| formula | space group | functional | result |
|---|---|---|---|
| Mg$_2$PtH$_4$ | Cmcm, no. 63 | ML-r²SCAN | largest frequency gap in the phonon band structure 828 1/cm |
| TiVO$_3$ | R$\bar{3}$, no. 148 | ML-r2SCAN shifted to the HSE06 gap | predicted blueshift of the absorption onset from the bandgap 0.10 eV |